V7FeAg3Rh21W8 [P-1]; ML-r2SCAN; free-carrier plasma frequency 2.64 eV
BaNi3 [R-3m]; ML-r2SCAN; free-carrier plasma frequency 2.86 eV